Estimates from a network trained on simulations for possibly hypothetical materials:

At the ML-DFT-r2SCAN level, the (111) surface of Zr6Fe7Mn16 [Fm-3m] shows a γ_surf of 2.07 J/m^2.
According to ML-DFT-r2SCAN, the (10-10) surface plane of Ca2Ge3Hf3 [P6_3/mcm, no. 193] has a γ_surf of 1.21 J/m^2.
At the ML-DFT-r2SCAN level, the (10-11) surface of YbHfN2 [P-3m1] shows a γ_surf of 1.80 J/m^2.
At the ML-DFT-r2SCAN level, the (511) surface plane of I8MgRb6 [Fm-3m, no. 225] shows a γ_surf of 0.12 J/m^2.
At the ML-DFT-r2SCAN level, the (010) surface plane of NaO4U [Cmmm, no. 65] shows a γ_surf of 0.26 J/m^2.
According to ML-DFT-r2SCAN, the (213) surface plane of BiO2Pr2 [Ibam, no. 72] has a γ_surf of 0.78 J/m^2.
According to ML-DFT-r2SCAN, the (10-12) surface plane of C3ReW2 [P-6m2, no. 187] has a γ_surf of 3.71 J/m^2.
According to ML-DFT-PBEsol, the (0001) surface of Ti4CP3 [P63/mmc] has a γ_surf of 2.16 J/m^2.